Estimates, from a fitted model

For each compound: ML-estimated band-gap energy [electron volts]; ML-estimated Debye temperature [K]; ML-estimated ΔH_f [eV/at.]
Ba3Ga2SiTe8: 1.15, 158, -1.09
RbMgH3: 4.50, 416, -0.35
Na2Al2SnS6: 2.87, 242, -1.17
Gd2MnCuO6: 1.30, 406, -2.71
Cs3Gd3Ag2Se7O22: 3.82, 233, -1.74
MgHfF4.8I1.2: 4.97, 254, -3.37
Sr0.1Zn0.9Se: 2.57, 256, -0.98
Cu0.42Bi2Se0.9Te2.1 (R-3m): 0.33, 151, -0.24
Ba0.8Pb0.2S: 2.46, 221, -1.98
Co2.98In0.02O4: 1.53, 528, -1.36
Pb0.9Ge0.05Se0.95Te0.1: 0.25, 168, -0.46
GaBr: 2.52, 168, -0.72
Ag7SnSe6: 0.74, 158, -0.22
Ba3Ti0.06Zr0.94Sn2O9: 4.08, 522, -2.96
K0.94Rb0.06Fe2BiO5: 1.81, 354, -1.64
CsAlGe2S6: 3.33, 238, -0.96
Ba3P1.95As0.05O8 (R-3m, rhombohedral): 6.52, 365, -3.24
MgSnAs2: 1.11, 265, -0.37
Ga6Ag3Sb4CrSe6: 0.77, 212, -0.41
AgAsPbS1.5O1.5 (P21/c, monoclinic): 2.14, 182, -0.70
Ba0.98In0.02ZnGeSe4: 2.47, 202, -1.11
Sn0.2Te0.4Pb0.6Se0.8: 0.45, 152, -0.41
Rb0.82In1.18Se2.6: 1.99, 154, -0.91
RuSi0.1Ge0.9: 0.22, 394, -0.38